amorphous Zr58Ti29Nb13 oxide | ML-r²SCAN with HSE06's shift (remark: a learned potential made the glass; this method failed a lab check) | predicted Tauc gap 4.28 eV
amorphous Se₆₄Ga₂₂Ge₁₄ | ML-r²SCAN with HSE06's shift (remark: a learned potential made the glass; this method failed a lab check) | predicted Tauc gap 1.61 eV
amorphous ZnO-doped TiO₂ (23 mol% ZnO) | ML-r²SCAN with HSE06's shift (remark: a learned potential made the glass; this method failed a lab check) | predicted Tauc gap 4.03 eV
amorphous P₀.₇₅La₀.₁₇Si₀.₀₈O₁.₀₇N₀.₈₁ | ML-r²SCAN with HSE06's shift (remark: a learned potential made the glass; this method failed a lab check) | predicted Tauc gap 5.11 eV